Sc14SnP9O41 (Cmcm) by ML-r2SCAN → electron effective mass 9.5 electron masses
Ag2GeS3 (Pnnm) by ML-r2SCAN and HSE06 → static dielectric constant 9.5
Ti2Se3O (P-3m1) by ML-r2SCAN+rVV10 → bulk modulus 41.9 GPa
CsRu2O(CO3) (P1) by ML-r2SCAN+rVV10 → formation energy -1.25 eV per atom
amorphous Al57Sr28Te15 oxide by ML-r2SCAN+rVV10 (remark: a learned potential made the glass) → density 3.94 g/cm³
KNb3O6(TeO3)2 (Pbcm) by ML-HSE06 → estimated band gap 3.90 eV
PaNb9Fe3Te21 (Pn-3) by ML-r2SCAN → estimated band gap 0.00 eV
Ti2FeSi2 (Immm) by ML-r2SCAN → estimated band gap 0.00 eV
NiSn4 (I41/acd), Ni and Sn on each other's sites, charge: 0 by ML-r2SCAN → energy to exchange two nearby atoms 2.02 eV
Ag2CdSnTe3S (Cm), point defect Al_Ag by ML-r2SCAN+rVV10 with HSE06 band edges (remark: further charges may be stable) → transition level above valence band (+1/0) 0.63 eV
Co2NiMo3F18 (P1) by ML-r2SCAN → hole mass 22.0 m_e
Nb3N2 (R-3c), (11-20) surface plane by ML-r2SCAN → adsorption energy of H by r2SCAN -1.07 eV